Estimated by a model fitted to DFT

Within surrogate HSE06, Ta on Hf's site next to interstitial Cu in monoclinic HfO2 (P21/c) (remark: shallow levels aren't counted) is found to have a E(+2/+1) − E_VBM of 4.17 eV.